Learned estimates of DFT results for known or invented materials.

Sn4O5 (space group P42/nmc, no. 137), (112)-oriented surface by ML-r2SCAN+rVV10 → surface energy 0.5 J/m^2